Output of a DFT surrogate for known or invented materials (not first-principles results)

| crystal | space group | system | method | remark | result |
|---|---|---|---|---|---|
| amorphous Zr37Sn48S15 | - | - | ML-r²SCAN+rVV10 | a learned potential made the glass | formation energy -0.45 eV/atom |
| SrSnO3 (strontium stannate) | #221 | (110) surface, from the bulk band edges | ML-HSE06 | - | ionization energy 7.63 eV |
| Fe4Zn3 (001) surface | #139 | - | an ML model of the study of adsorption in HSE06+D4 (starting from r²SCAN's structures) | - | adsorption energy of H by HSE06+D4 -0.07 eV |
| O-terminated diamond(100)/Y2C interface | - | - | ML-r²SCAN with HSE06 band edges | this method failed a lab check | electron barrier 3.92 eV |
| SrBi2Sb2O9 | #36 | neutral v_{Sr}, Sr-rich limit | ML-r2SCAN | - | formation energy 10.16 eV |
| I4/mmm Cs2HgO2(001)/Pnma TiSi(001) interface, fit 3 | - | - | ML-r²SCAN+rVV10 | this method failed a lab check | work of separation 0.73 J/m² |
| amorphous Ge15Ga85 | - | - | ML-r²SCAN+rVV10 | a learned potential made the glass | Young's modulus 69 GPa |
| CaInGe4N7 | P63mc | (11-20) surface | ML-r2SCAN | - | ionization energy 5.70 eV |
| PtS2 monolayer supported on Pt3Sn(111) | - | - | ML-r²SCAN+rVV10 | - | unrelaxed work of separation 1.21 J/m² |
| AlHTe | #12 | - | ML-HSE06 | - | predicted band gap 2.69 eV |
| Zr2SnN4 | Fd-3m | - | ML-PBEsol | - | bulk modulus 199 GPa |
| MnBa3Mg2 | Pmc21 | - | ML-r2SCAN | - | bulk modulus 15.8 GPa |
| Ca2MnSn5Au5 | #9 | - | ML-r2SCAN | - | formation energy -0.44 eV/atom |
| Sr3PbO5 | #123 | - | ML-r2SCAN | - | shear modulus 43.2 GPa |
| SrMgSiO4 | #19 | - | ML-r2SCAN | - | electronic permittivity 2.80 |
| Na3BaSr2Sb3 | Amm2 | neutral Sb vacancy, Sb-rich | ML-r2SCAN | - | formation energy 3.82 eV |
| NaSeO2F | C2 | - | ML-r2SCAN | - | predicted band gap 4.47 eV |
| YPdCuGe | #160 | - | ML-r2SCAN | - | formation energy -0.66 eV/atom |
| Fe5SiSb2 (100) surface | #119 | - | ML-RPBE | - | adsorption energy of Cl by RPBE -0.91 eV |
| LaCu4Al | Cmmm | - | ML-r2SCAN | - | shear modulus 44.0 GPa |
| melt-quenched amorphous As32Ge20Se36Te12 | - | - | an ML model of a learned potential | - | density 4.50 g/cm³ |
| GaTc10Ni (101) surface | #62 | - | ML-r2SCAN | - | work function 4.58 eV |
| crystalline Nb3VC4 on a-ZrO2 | - | - | ML-r2SCAN | a learned potential made the glass; this method failed a lab check | effective work function 4.10 eV |
| monolayer PbI2 on W(110) | - | - | ML-r²SCAN+rVV10 with HSE06 band edges | this method failed a lab check | electron barrier 1.06 eV |
| Ba2Ga2MgTiO8 | #65 | - | ML-HSE06 | - | predicted band gap 4.41 eV |
| Mn3Zn2Ga2 | #12 | - | ML-r2SCAN | - | predicted band gap 0.00 eV |
| amorphous SiO2/HfO2 interface modified by an oxide layer of 75 at.% B and 25 at.% Mo on a cation basis | - | - | ML-r2SCAN | a learned potential made the glass; this method failed a lab check; the HfO2 is largely crystalline | threshold shift -0.197 V |
| ZrMoC2 (11-28) surface | #194 | - | ML-r2SCAN | - | work function 3.59 eV |
| a-Be0.8Hf0.2O1.2/MoS2 monolayer heterojunction | - | - | ML-r²SCAN with hybrid band edges | a learned potential made the glass; this method failed a lab check | electron barrier 3.30 eV |
| YTaS4 | #73 | Cl_{S}, defect formation energy minimized over growth conditions | ML-r²SCAN+rVV10 with HSE06 band edges | further charges may be stable | formation energy with Fermi level in mid gap -0.25 eV |
| Fd-3m Si(111) with a C2/m MgV2O6(001) overlayer | - | - | ML-r²SCAN+rVV10 with HSE06 band edges | - | valence offset (film less substrate) -2.88 eV |
| KCe(SO4)2 (001) surface | #2 | from the bulk band edges | ML-HSE06 | - | ionization energy 6.83 eV |